Machine-learning estimates for known or invented materials:

formula	space group	system	theory	remark	result
AuAl2 on Ga2AsP(001)	-	-	ML-r²SCAN with HSE06 band edges	this method failed a lab check	Φ<sub>Bn</sub> 1.19 eV
orthorhombic Tc<sub>4</sub>Cu<sub>3</sub>SrO<sub>12</sub>	I2<sub>1</sub>2<sub>1</sub>2<sub>1</sub>, orthorhombic	-	ML-r²SCAN+U	-	formation energy from the elements -1.64 eV per atom
Sn (100)/LiF (001) (rock salt structure) stack	-	-	ML-r²SCAN+rVV10 with HSE06 band edges	-	Φ<sub>Bn</sub> 6.21 eV
TiN (001)/LaScO<sub>3</sub> (100) (orthorhombic perovskite structure) stack	-	-	ML-r²SCAN+rVV10	this method failed a lab check	ideal work of separation (W<sub>sep</sub>) 1.30 J/m^2
orthorhombic HgSrO<sub>2</sub>	Pnnm, orthorhombic	-	ML-r2SCAN	-	B<sub>0</sub> 56 GPa
ZrS<sub>3</sub> monolayer/VTe<sub>2</sub> interface	-	-	ML-r²SCAN+rVV10	-	unrelaxed work of adhesion 0.30 J/m^2
Zn<sub>0.1875</sub>Cd<sub>0.8125</sub>Te–Hg<sub>0.125</sub>Cd<sub>0.875</sub>Te heterointerface, pseudomorphic on MgSe(001)	-	-	ML-HSE06 with spin–orbit coupling	this method failed a lab check	band offset VBM(Zn<sub>0.1875</sub>Cd<sub>0.8125</sub>Te) − VBM(Hg<sub>0.125</sub>Cd<sub>0.875</sub>Te) -0.10 eV
InGaO<sub>3</sub> (0001)/SrAu<sub>2</sub>O<sub>4</sub> (112), lattice match 2	-	-	ML-r²SCAN+rVV10 with HSE06 band edges	-	band offset VBM(InGaO<sub>3</sub>) − VBM(SrAu<sub>2</sub>O<sub>4</sub>) -0.97 eV
TiAlN<sub>2</sub> (001) [rock salt (100)] grown on cubic GaN (110)	-	-	ML-r²SCAN+rVV10	this method failed a lab check	separation work 2.41 J/m^2
Li4CaGd2Al2N6	C2/m	(22-1) surface, from the bulk band edges	ML-HSE06	-	valence band maximum below the vacuum level 3.86 eV
tetragonal Ni<sub>5</sub>Ru	P4/mmm, tetragonal	-	ML-r2SCAN	-	plasma frequency ω<sub>p</sub> 5.60 eV
amorphous Fe-P-W (11 at.% P and 7 at.% W, balance Fe)	-	-	ML-r2SCAN	a learned potential made the glass	ΔE<sub>form</sub> 0.05 eV per atom
Y5Hf3Th2Ga10	P4/mmm	-	ML-r2SCAN	-	electrical resistivity at 300 K 53 μΩ-cm
monoclinic Au<sub>2</sub>CoSc<sub>8</sub>	C2/m, monoclinic	-	ML-r2SCAN	-	B<sub>0</sub> 81 GPa
C14H11BrClNNi	P-1	-	ML-r²SCAN+rVV10	-	valence-band hole effective mass 11.3 m0
triclinic Ga<sub>4</sub>InZn<sub>4</sub>RbSe<sub>6</sub>S<sub>6</sub>	P1, triclinic	-	ML-r2SCAN	-	B<sub>0</sub> 37.9 GPa